Output of a DFT surrogate for known or invented materials (not calculations):

crystal; symmetry; theory; remark; result
Li5N3Ni3; P-62m; ML-DFT (PBEsol); -; compression modulus 94 GPa
La4N4Zr; R-3m; ML-r2SCAN+rVV10; -; bare plasma frequency ω_pl 3.5 eV
Ti4CoSi; P4/mcc; ML-DFT (PBEsol); -; compression modulus 150 GPa
Br3FeI3RbV2; P-1; ML-r2SCAN+U+rVV10; -; effective mass of a hole (m*_h) 9 m_0
C49 ZrSi2(001)/orthorhombic Si2CN4(100) Schottky contact; -; ML-r2SCAN+rVV10 with HSE06 band edges; this method failed a lab check; electron injection barrier 3.1 eV
rock-salt MgO(100) on cubic Ca3SnO(110), fit 2; -; ML-r2SCAN+rVV10 with HSE06 band edges; -; VBO (film − the substrate) -5.2 eV
In0.5Al0.0625Ga0.4375As/GaAsSb (Sb fraction 0.375) heterojunction grown on ZnSe(001); -; ML-HSE06+SOC; this method failed a lab check; CBO (second layer − the first layer) 0.4 eV
HfNW2; P4/nmm; ML-r2SCAN meta-GGA; -; electron-phonon resistivity at 300 K 18 uOhm cm